Estimates for ideal, clean interfaces

{"formula": "WSi2(001) covered by Bi(0001)", "xc": "ML-predicted r2SCAN+rVV10", "remark": "this method has passed no lab check, and failed one on pairs that react", "work of separation [J m-2]": 1}
{"formula": "NiGe(101) (Pnma) deposited on HoMg(110) (Pm-3m)", "xc": "ML-predicted r2SCAN+rVV10", "work of separation [J m-2]": 2.9}
{"formula": "MoSi2(101) covered by Mg(0001)", "xc": "ML-predicted r2SCAN+rVV10", "remark": "this method has passed no lab check, and failed one on pairs that react", "work of separation [J m-2]": 2.1}
{"formula": "GaPO4(01−12) covered by Tl(0001)", "xc": "ML-predicted r2SCAN+rVV10", "remark": "this method failed a lab check: a work of adhesion's change between two substrates", "work of separation [J m-2]": 0.3}
{"formula": "P-62m SrAs(10-10) on Fm-3m KI(110)", "xc": "ML-predicted r2SCAN+rVV10", "work of separation [J m-2]": 0.5}
{"formula": "CoGe(100) (C2/m) deposited on CuAl2(101) (I4/mcm)", "xc": "ML-predicted r2SCAN+rVV10", "work of separation [J m-2]": 2.8}
{"formula": "CoSi(100) (P213) deposited on W2B(101) (I4/mcm)", "xc": "ML-predicted r2SCAN+rVV10", "work of separation [J m-2]": 4.7}
{"formula": "Re(0001) (P63/mmc) deposited on RbHoS2(0001) (R-3m)", "xc": "ML-predicted r2SCAN+rVV10", "remark": "this method failed a lab check: work of separation", "work of separation [J m-2]": 0.4}
{"formula": "P21/m Nb2Se3(10-1) on Pnma Ca3AsN(100)", "xc": "ML-predicted r2SCAN+rVV10", "remark": "this method failed a lab check: work of separation", "work of separation [J m-2]": 0.8}
{"formula": "P-6m2 NbN(10-11) on P-43m Cu3NbSe4(110)", "xc": "ML-predicted r2SCAN+rVV10", "remark": "this method failed a lab check: work of separation", "work of separation [J m-2]": 1.7}
{"formula": "PbTe(100) (Fm-3m) deposited on InGaAs2(100) (P-4m2) [zincblende (110)]", "xc": "ML-predicted r2SCAN+rVV10", "work of separation [J m-2]": 0.4}
{"formula": "Sn(110) (I41/amd) deposited on NbRu(101) (P4/mmm)", "xc": "ML-predicted r2SCAN+rVV10", "work of separation [J m-2]": 2.8}
{"formula": "K3P(0001) (P63/mmc) deposited on Li2O(111) (Fm-3m)", "xc": "ML-predicted r2SCAN+rVV10", "work of separation [J m-2]": 0.2}
{"formula": "TaN-ended ε-TaN-structured TaN(11−21) covered by Ga(010)", "xc": "ML-predicted r2SCAN+rVV10", "remark": "this method has passed no lab check, and failed one on pairs that react", "work of separation [J m-2]": 2.3}
{"formula": "Fm-3m TaN(100) on R-3m NaHF2(11-20)", "xc": "ML-predicted r2SCAN+rVV10", "remark": "this method failed a lab check: work of separation", "work of separation [J m-2]": 0.6}
{"formula": "TiGe2(001) (Fddd) deposited on MgPd(110) (Pm-3m)", "xc": "ML-predicted r2SCAN+rVV10", "work of separation [J m-2]": 2.4}
{"formula": "SrSn2As2(0001) (R-3m) deposited on IrF3(0001) (R-3c)", "xc": "ML-predicted r2SCAN+rVV10", "remark": "this method failed a lab check: work of separation", "work of separation [J m-2]": 1.8}
{"formula": "W2C(101) (Pbcn) deposited on RbYS2(0001) (R-3m)", "xc": "ML-predicted r2SCAN+rVV10", "remark": "this method failed a lab check: work of separation", "work of separation [J m-2]": 0.4}
{"formula": "WC-ended W2C(110) covered by Hf(0001)", "xc": "ML-predicted r2SCAN+rVV10", "remark": "this method has passed no lab check, and failed one on pairs that react", "work of separation [J m-2]": 5.3}
{"formula": "InBi(001) (P4/nmm) deposited on ZrSe2(0001) (P-3m1)", "xc": "ML-predicted r2SCAN+rVV10", "remark": "this method failed a lab check: work of separation", "work of separation [J m-2]": 0.3}
{"formula": "Hf5Te4(110) (I4/m) deposited on C(0001) (P63/mmc)", "xc": "ML-predicted r2SCAN+rVV10", "work of separation [J m-2]": 0.4}
{"formula": "I4/mmm Dy2O2Te(101) on R-3m RbLaO2(0001)", "xc": "ML-predicted r2SCAN+rVV10", "work of separation [J m-2]": 0.6}
{"formula": "SrCN2(11-20) (R-3m) deposited on BeF2(10-10) (P3121)", "xc": "ML-predicted r2SCAN+rVV10", "work of separation [J m-2]": 0.9}
{"formula": "Ar(111) (Fm-3m) deposited on Al2O3(0001) (R-3c)", "xc": "ML-predicted r2SCAN+rVV10", "work of separation [J m-2]": 0.2}